A machine-learned model estimated all of the following values to approximate the stated functional; they are not calculations or measurements. Some random noise has been added.

Question: For an extra Mn atom between lattice sites immediately neighbouring the Te_Si substitutional defect in silicon, what is the pairing energy (isolated neutral defects minus neutral pair, positive if bound) in ML-estimated HSE06? Answer: about 0.7 eV.
Here the full dissociation energy (cost of separating the cluster into a vacancy and individual dopants, all neutral) for a vacancy whose nearest neighbours include one Zn and one Al in Si (Fd-3m) is given by ML-estimated HSE06 as 3.1 eV.
At the ML-estimated HSE06 level, the cumulative binding energy for a dopant-vacancy complex of composition SnAl3V in Si (Fd-3m) (remark: all defects neutral) is about 4.5 eV.
The value we adopt for the ML-estimated HSE06 binding energy (drop in energy from two distant neutral defects to one neutral pair) of the Co-on-Si substitution and Se on a host lattice site on neighbouring sites in silicon is 1.76 eV.
The ML-estimated HSE06 functional places the total binding energy for a monovacancy with one P and two Zn substituted in its first shell in germanium (remark: all defects neutral) at 3.2 eV.
Evaluating the defect-pair binding energy for Br occupying one Ge site and Al at an interstitial site side by side in SiGe (F-43m) (remark: all defects neutral) with ML-estimated HSE06 gives about 3.0 eV.
Next is a complex of Al on the Ge sublattice and substitutional Nb at nearest-neighbour separation in Ge (remark: all defects neutral), where ML-estimated HSE06 puts the pair binding energy at 0.18 eV.
Evaluating the defect-pair binding energy for one W atom in place of a host Ge atom with an empty Si lattice site as its nearest neighbour in SiGe (remark: all defects neutral) with ML-estimated HSE06 gives 2.1 eV.
Method: ML-estimated HSE06; property: incremental interstitial binding energy; structure: C at an interstitial site attached to a vacancy whose nearest neighbours include one In in germanium (remark: all defects neutral); value: 4.5 eV.
The ML-estimated HSE06 data give the interstitial detachment energy (cost of moving the added interstitial far from the cluster, all species neutral) for the Sc interstitial trapped by a vacant site bordered by one In in substitutional positions in silicon as 2.66 eV.
For the nearest-neighbour pair of C at an interstitial site and Ga at a site normally held by Ge in SiGe, the neutral complex binding energy expected from ML-estimated HSE06 is 1.28 eV.
Q: What is the ML-estimated HSE06 cluster binding energy (isolated neutral vacancy and dopants minus the neutral cluster) for a monovacancy with two Mg and one In substituted in its first shell in silicon? A: about 5.2 eV.
Within ML-estimated HSE06, the pair dissociation energy (energy needed to split the neutral pair into isolated neutral defects) for silicon containing an interstitial Cr atom and interstitial O as nearest neighbours comes to -0.1 eV.
When a single S2SeV defect in Si (Fd-3m) (remark: all defects neutral) is treated with ML-estimated HSE06, the total vacancy-dopant binding energy is 7.91 eV.
Within ML-estimated HSE06, the binding energy of the added interstitial for the vacancy-centred SbV cluster in silicon after capturing interstitial Zr (remark: all defects neutral) comes to 3.2 eV.
